Estimated by a model fitted to DFT

Calculations on HfW2(100) grown on MgPd(111) with estimated r2SCAN+rVV10 yield a W_sep of 4 J m⁻². Calculations on nickel(111) grown on magnesium chloride (0001) with estimated r2SCAN+rVV10 (remark: this method failed a lab check: work of separation) yield a W_sep of 0.3 J m⁻². Calculations on dirhodium phosphide (110) grown on nickel monoboride (010) with estimated r2SCAN+rVV10 yield a W_sep of 2.8 J m⁻². Calculations on P63/mmc Ti2GaN(0001) on Pnnm RuP2(010) with estimated r2SCAN+rVV10 (remark: this method failed a lab check: work of separation) yield a W_sep of 5.4 J m⁻². Calculations on I4/mcm BaTe2(100) on Fdd2 Sr3As4(010) with estimated r2SCAN+rVV10 yield a W_sep of 0.7 J m⁻². With estimated r2SCAN+rVV10, we obtain for silver iodide (110) grown on TmNiSb(110) a W_sep of 1.5 J m⁻². Calculations on Pnma NiGe(001) on P4/mcc TaTe4(100) with estimated r2SCAN+rVV10 yield a W_sep of 0.8 J m⁻². Calculations on Cu3Al(021) grown on nickel monoboride (010) with estimated r2SCAN+rVV10 yield a W_sep of 2.8 J m⁻². Calculations on chrome carbide (001) grown on SrTiN2(001) with estimated r2SCAN+rVV10 (remark: this method failed a lab check: work of separation) yield a W_sep of 1.3 J m⁻². Calculations on Fm-3m Rb2O(110) on Pm-3m SrTiO3(110) with estimated r2SCAN+rVV10 yield a W_sep of 0.7 J m⁻². With estimated r2SCAN+rVV10, we obtain for SrPd5(11-21) grown on magnesium metavanadate (001) (remark: this method failed a lab check: work of separation) a W_sep of 1.2 J m⁻². Calculations on bismuth(0001) grown on RuGa2(001) with estimated r2SCAN+rVV10 (remark: this method failed a lab check: work of separation) yield a W_sep of 1.5 J m⁻². Calculations on Fm-3m CdF2(111) on Fm-3m Xe(111) with estimated r2SCAN+rVV10 yield a W_sep of 0.2 J m⁻². Calculations on divanadium carbide (110) grown on niobium triselenide (001) with estimated r2SCAN+rVV10 yield a W_sep of 3.8 J m⁻². With estimated r2SCAN+rVV10, we obtain for Pm-3m YAg(100) on P21/m TiS3(001) (remark: this method failed a lab check: work of separation) a W_sep of 3.9 J m⁻². With estimated r2SCAN+rVV10, we obtain for P63/mmc Ti(0001) on P42/mnm MgF2(110) (remark: this method failed a lab check: work of separation) a W_sep of 1.1 J m⁻². With estimated r2SCAN+rVV10, we obtain for body-centered cubic tungsten(110) grown on Sm2O2Se(01-11) (remark: this method failed a lab check: work of separation) a W_sep of 1.9 J m⁻². With estimated r2SCAN+rVV10, we obtain for lead(100) grown on calcium bromide (010) (remark: this method failed a lab check: work of separation) a W_sep of 0.2 J m⁻². Calculations on P4/mmm Ba2Nb5O9(001) on Pm-3n V3Si(100) with estimated r2SCAN+rVV10 yield a W_sep of 2.1 J m⁻². Calculations on pentatungsten trisilicide (100) grown on zinc tungstate (010) with estimated r2SCAN+rVV10 (remark: this method failed a lab check: work of separation) yield a W_sep of 1.6 J m⁻². Calculations on copper(110) grown on zinc-blende boron nitride (100) with estimated r2SCAN+rVV10 (remark: this method failed a lab check: work of separation) yield a W_sep of 2.8 J m⁻². Calculations on FeAl3Si2(001) grown on vanadium monoboride (010) with estimated r2SCAN+rVV10 yield a W_sep of 4.7 J m⁻². Calculations on Ti-terminated pentatitanium trisilicide (10−11) with a rhenium(0001) overlayer with estimated r2SCAN+rVV10 (remark: this method has passed no lab check, and failed one on pairs that react) yield a W_sep of 4.4 J m⁻². Calculations on lutetium(0001) grown on YAg(100) with estimated r2SCAN+rVV10 yield a W_sep of 2.5 J m⁻².